Learned estimates of DFT results for known or invented materials (not first-principles results):

Compound & Symmetry & System & Method & Remark & Result \\
\hline
AlP/InAlAs (56.25% In), pseudomorphic on GaSb(001) & - & - & ML-HSE06 + SOC & this method failed a lab check & conduction band offset ΔE$_{c}$ (positive if lower in AlP) 0.1 eV \\
crystalline Ti$_{3}$MoN$_{4}$ in contact with amorphous HfO$_{2}$ & - & - & ML-r²SCAN & a learned potential made the glass; this method failed a lab check & eWF 3.8 eV \\
NiB/diamond(110) Schottky contact & - & - & ML-r2SCAN with HSE06 band edges & this method failed a lab check & electron Schottky barrier 4.4 eV \\
hexagonal TbLaTl & No. 189 & (30$\bar{3}$2) surface & ML-r²SCAN & - & vacuum work function 3.2 eV \\
monoclinic Zn$_{3}$SnF$_{8}$ & No. 8 & (001) surface, from the bulk band edges & ML-HSE06 & - & VBM depth below vacuum 7.7 eV \\
cubic BeS(110) on a monoclinic ScNbO$_{4}$(010) substrate & - & - & ML-r2SCAN+rVV10 & this method failed a lab check & separation work 0.9 J/m2 \\
monoclinic CsTlTe & No. 11 & (100) surface, from the bulk band edges & ML-HSE06 & - & VBM depth below vacuum 3.7 eV \\
Nb$_{3}$Lu in contact with amorphous HfSiO$_{4}$ & - & - & ML-r²SCAN & a learned potential made the glass & unrelaxed W$_{ad}$ 2.6 J/m2 \\
In0.6875Ga0.3125As/In0.625Ga0.375As on In0.75Al0.25As(001) & - & - & ML-HSE06 + SOC & this method failed a lab check & conduction band offset ΔE$_{c}$ (positive if lower in In$_{0.6875}$Ga$_{0.3125}$As) 0.0 eV \\
I-4 Ni3P(110) on R-3c AlF3(01-12) & - & - & ML-r2SCAN+rVV10 & this method failed a lab check & separation work 0.4 J/m2 \\
ZnCdSe (68.75% Zn)/MgS, pseudomorphic on ZnSe$_{0.75}$Te$_{0.25}$(110) & - & - & ML-HSE06 + SOC & this method failed a lab check & valence band offset ΔE$_{v}$ (positive if lower in MgS) 1.6 eV \\
monoclinic CaGa$_{4}$O$_{7}$(100)/tetragonal CdGeAs$_{2}$(100) & - & - & ML-r2SCAN+rVV10 with HSE06 band edges & - & valence band offset ΔE$_{v}$ (positive if lower in CdGeAs$_{2}$) -2.8 eV \\
melt-quenched amorphous Co–Sb–S (33 at.% Co, 26 at.% Sb and 41 at.% S) & - & - & ML-r²SCAN & a learned potential made the glass & DC dielectric constant 22 \\
monoclinic LaCo$_{2}$AlO$_{5}$ & No. 15 & - & ML-r2SCAN+U & - & predicted band gap E$_{g}$ 2.7 eV \\
P63/mmc Ti2AlC(0001) on P-3m1 GeSe2(0001) & - & - & ML-r2SCAN+rVV10 & this method failed a lab check & separation work 4.2 J/m2 \\
orthorhombic La$_{3}$Pd$_{2}$Si$_{3}$ & No. 63 & (011) surface & an ML model of the study of adsorption in HSE06+D4 (starting from r2SCAN's structures) & - & adsorption energy E$_{ads}$ of CO calculated using HSE06 with the D4 dispersion correction -1.8 eV \\
KTa$_{0.25}$Nb$_{0.75}$O$_{3}$/YSc$_{0.5}$Lu$_{0.5}$O$_{3}$, pseudomorphic on BiInO$_{3}$(001) & - & - & an ML model of a dielectric-dependent hybrid + SOC & this method failed a lab check & conduction band offset ΔE$_{c}$ (positive if lower in KTa$_{0.25}$Nb$_{0.75}$O$_{3}$) 3.5 eV \\
LaScO$_{3}$/LaGa$_{0.5}$In$_{0.5}$O$_{3}$, pseudomorphic on La$_{0.5}$Bi$_{0.5}$ScO$_{3}$(001) & - & - & an ML model of a dielectric-dependent hybrid + SOC & this method failed a lab check & valence band offset ΔE$_{v}$ (positive if lower in LaGa$_{0.5}$In$_{0.5}$O$_{3}$) 0.0 eV \\
La6C2N & C2/m & (40-1) surface & ML-r2SCAN+rVV10 & - & vacuum work function 2.8 eV \\
trigonal ScF$_{3}$ & No. 165 & (10$\bar{1}$0) surface, from the bulk band edges & ML-r²SCAN & - & VBM depth below vacuum 10.9 eV \\
orthorhombic Li$_{3}$SbTe$_{4}$ & No. 62 & (012) surface & ML-r2SCAN+rVV10 & - & specific surface energy 0.3 J/m2 \\
TiOs/Si(100) Schottky contact & - & - & ML-r²SCAN & - & areal energy density of the interface 1.2 J/m2 \\
rhombohedral Sr$_{3}$La$_{3}$GeO$_{8}$ & No. 166 & - & ML-r2SCAN+rVV10 & - & predicted band gap E$_{g}$ 0.0 eV \\
Pd/Cd$_{2}$SeTe(001) Schottky contact & - & - & ML-r²SCAN & - & areal energy density of the interface 0.1 J/m2 \\
trigonal CaC$_{2}$B$_{2}$O$_{8}$ & No. 158 & - & ML-DD-RSH-CAM & - & predicted band gap E$_{g}$ 10.6 eV \\
orthorhombic GdCoAl$_{5}$ & No. 63 & - & ML-PBEsol + SOC & - & intrinsic resistivity at 300 K 24 μΩ cm \\
Ta(111)/1L MoS$_{2}$ contact & - & - & ML-r2SCAN+rVV10 & - & work per unit area to rigidly separate the interface 2.3 J/m2 \\
ZrIr3 on ZnO(000-1) & - & - & ML-r2SCAN with HSE06 band edges & this method failed a lab check & electron Schottky barrier 0.2 eV \\
orthorhombic GaHf$_{2}$TaO$_{8}$ & No. 44 & H interstitial & an ML model of the study of a defect (r2SCAN, against HSE06's band edges) & further charges may be stable & ΔH$_{f}$ of the defect at E$_{F}$ = E$_{VBM}$ + E$_{g}$/2 in its most favorable growth limit 0.2 eV \\
orthorhombic ordered Ga$_{0.2}$Al$_{0.8}$Sb & No. 44 & - & ML-HSEsol & without LO-TO splitting & highest phonon wavenumber at q = 0 (without LO–TO splitting) 335 cm-1 \\
orthorhombic BaMn$_{3}$S$_{4}$ & No. 57 & - & ML-r2SCAN and r2SCAN+rVV10 & - & total (electronic + ionic) dielectric constant 12 \\
tetragonal TiSn & No. 129 & (110) surface & an ML model of the study of adsorption in HSE06 (starting from r2SCAN's structures) & - & O adsorption energy (HSE06) -1.8 eV \\